Machine-learning estimates, not calculations

Compound & Functional & Remark & Work of separation [J m⁻²] \\
\hline
Ti(0001) on Ca-ended CaZrO3(010) (orthorhombic perovskite structure) & ML-predicted r2SCAN+rVV10 & this method failed a lab check: a work of adhesion's change between two substrates & 1.81 \\
Al(111) on YB2(10−11) (aluminium diboride structure) & ML-predicted r2SCAN+rVV10 & this method has passed no lab check, and failed one on pairs that react & 2.36 \\
orthorhombic ZrPtGe(001)/hexagonal Ti2AlC(0001) interface & ML-predicted r2SCAN+rVV10 & - & 4.34 \\
I4/mmm NbGa3(001) on Pm-3m ScRh3(100) & ML-predicted r2SCAN+rVV10 & - & 5.5 \\
cubic FeCo(110)/hexagonal NbN(10-10) interface & ML-predicted r2SCAN+rVV10 & - & 3.26 \\
tetragonal HfSiO4(101)/rhombohedral RbLaSe2(10-14) interface & ML-predicted r2SCAN+rVV10 & - & 0.93 \\
trigonal Ag2F(10-10)/cubic CoAl(110) interface & ML-predicted r2SCAN+rVV10 & - & 2.15 \\
F-43m ScAuSn(110) on Fm-3m KCl(100) & ML-predicted r2SCAN+rVV10 & - & 0.52 \\
orthorhombic Ag3Sn(100)/tetragonal Pt2Si(100) interface & ML-predicted r2SCAN+rVV10 & - & 2.34 \\
orthorhombic TiGe2(010)/trigonal Ba5Ta4O15(0001) interface & ML-predicted r2SCAN+rVV10 & this method failed a lab check: work of separation & 0.41 \\
orthorhombic NiSi(111)/monoclinic Cu2SiS3(010) interface & ML-predicted r2SCAN+rVV10 & this method failed a lab check: work of separation & 1.68 \\
Fm-3m Pd(110) on Fd-3m HfMo2(110) & ML-predicted r2SCAN+rVV10 & - & 5.57 \\
hexagonal AlTi4N3(0001)/tetragonal Y2BiO2(103) interface & ML-predicted r2SCAN+rVV10 & - & 2.66 \\
cubic LaPd3(111)/hexagonal NbN(10-10) interface & ML-predicted r2SCAN+rVV10 & - & 1.94 \\
Ag(111) on a MgTiO3(10−14) (ilmenite type) substrate & ML-predicted r2SCAN+rVV10 & this method failed a lab check: a work of adhesion's change between two substrates & 0.7 \\
P63/mcm Y5Si3(10-10) on Pm-3m YZn(110) & ML-predicted r2SCAN+rVV10 & - & 2.51 \\
tetragonal TiAl(110)/cubic Fe3Al(100) interface & ML-predicted r2SCAN+rVV10 & - & 4.73 \\
Rh(111) on a CaMoO4(112) (scheelite type) substrate & ML-predicted r2SCAN+rVV10 & this method failed a lab check: a work of adhesion's change between two substrates & 0.81 \\
hexagonal Co(10-11)/tetragonal FeNi(101) interface & ML-predicted r2SCAN+rVV10 & - & 5.16 \\
cubic ScPd3(110)/cubic SmRh(110) interface & ML-predicted r2SCAN+rVV10 & - & 3.15 \\
orthorhombic IrSi(010)/hexagonal Tm(0001) interface & ML-predicted r2SCAN+rVV10 & - & 4.15 \\
orthorhombic CdP2(100)/orthorhombic LaCrO3(100) interface & ML-predicted r2SCAN+rVV10 & - & 1.12 \\
cubic LiCl(100)/cubic Rb2TeCl6(111) interface & ML-predicted r2SCAN+rVV10 & - & 0.22 \\
cubic Cu3TaTe4(110)/trigonal Ge3N4(10-10) interface & ML-predicted r2SCAN+rVV10 & - & 1.27 \\
Pt(001) on a Mg-terminated KMgF3(001) (cubic perovskite type) substrate & ML-predicted r2SCAN+rVV10 & this method failed a lab check: a work of adhesion's change between two substrates & 0.55 \\
Tl(0001) on a LiGaO2(010) (β-NaFeO2 type) substrate & ML-predicted r2SCAN+rVV10 & this method failed a lab check: a work of adhesion's change between two substrates & 0.57 \\
orthorhombic CuSe2(001)/trigonal ZrS2(0001) interface & ML-predicted r2SCAN+rVV10 & this method failed a lab check: work of separation & 0.29 \\
P43212 ZnP2(001) on Ia-3 Sc2O3(100) & ML-predicted r2SCAN+rVV10 & - & 0.93 \\
cubic InP(111)A/cubic Rb2O(111) interface & ML-predicted r2SCAN+rVV10 & - & 0.45 \\
tetragonal NbAs(001)/cubic Ca3PN(100) interface & ML-predicted r2SCAN+rVV10 & this method failed a lab check: work of separation & 2.2 \\
tetragonal VNi3(101)/TiSi2(001) [Fddd] interface & ML-predicted r2SCAN+rVV10 & - & 4.6 \\
rhombohedral Ca2AsI(0001)/trigonal CaMg2As2(0001) interface & ML-predicted r2SCAN+rVV10 & - & 0.23 \\